ML-r2SCAN gives a Ni3W/a-ZrO2 stack (remark: a learned potential made the glass; this method failed a lab check) an effective work function of 4.3 eV.

ML-r2SCAN with hybrid band edges predicts that an a-Hf0.9Ti0.1O2/GaN stack (remark: a learned potential made the glass; this method failed a lab check) has an electron barrier of 1.5 eV.

ML-r2SCAN+rVV10 predicts that monolayer PtS2 on Cd(10-10) has a unrelaxed work of separation of 0.5 J/m².

ML-r2SCAN predicts that Pt4Cu4Au5 (#87) has a plasma frequency of 4.8 eV.

ML-r2SCAN+rVV10 predicts that Ca3Cu2Sb4 (#12) has a predicted band gap of 0.0 eV.

ML-r2SCAN+rVV10 gives Zn2H4LiKO5 (#2) a predicted band gap of 3.7 eV.

ML-r2SCAN+rVV10 predicts that the (11-20) surface of Er8Ga9Bi3Pt4 (R3m) has a surface energy of 1.4 J/m2.

ML-r2SCAN+rVV10 predicts that Pm-3m ScAl3(100) on I41/a SrAu2O4(110) (remark: this method failed a lab check) has a work of separation of 5.3 J/m².

ML-HSE06 + SOC gives In0.625Al0.375As0.625Sb0.375/MgTe on MgTe(001) (remark: this method failed a lab check) an electron barrier from the first layer into the second of 1.4 eV.

ML-r2SCAN gives VPt/Ga2AsP (001) an interface energy of 0.8 J/m².

ML-r2SCAN+rVV10 with HSE06 band edges predicts that a pyrite-type PdAs2 (100)/rhombohedral InF3 (10-14) Schottky contact (remark: this method failed a lab check) has an electron barrier of 1.5 eV.

ML-r2SCAN gives Pt6Al2B (#225) a predicted band gap of 0.0 eV.

ML-r2SCAN+rVV10 with HSE06 band edges gives a 1T-PtTe2 (0001)/tetragonal BaTiO3 (110) Schottky contact (remark: this method failed a lab check) an electron barrier of 0.7 eV.

ML-r2SCAN gives the La2SnF8(001) surface (#12) a surface energy of 0.3 J/m2.

ML-r2SCAN+rVV10 gives the (001) surface of Ca2PbGePo3Te (Pmmm) a surface energy of 0.4 J/m2.

an ML model of a learned potential gives amorphous Si0.66As0.06Se0.18S0.1 a density of 3.3 g/cm³.

ML-HSE06 predicts that Cu4ZnO5 (#82) has a predicted band gap of 2.5 eV.

ML-r2SCAN predicts that molybdenum dinitride (#187) has a mean lattice thermal conductivity with one isotope of each element at 300 K by the Boltzmann equation in r2SCAN of 218 W/(m K).

ML-RPBE gives the ZrPd3Si2(20-1) surface (#12) an adsorption energy of OH by RPBE of -1.2 eV.

ML-r2SCAN with HSE06's shift predicts that amorphous Si0.53La0.28Zr0.12B0.07O1.825 (remark: a learned potential made the glass; this method failed a lab check) has a predicted Tauc gap of 6.0 eV.

ML-r2SCAN+rVV10 predicts that ordered InAs0.2P0.8 (#123) has an energy of formation of -0.1 eV/atom.

ML-HSE06 gives C16H14NPS2 (#7) a predicted band gap of 3.7 eV.

ML-r2SCAN+rVV10 gives amorphous Si0.77Al0.13B0.06Ti0.04O1.9 (remark: a learned potential made the glass) a formation energy of -3.0 eV/atom.

ML-r2SCAN predicts that PdTiF6 (R-3) has a mean electron mass of 18 m_e.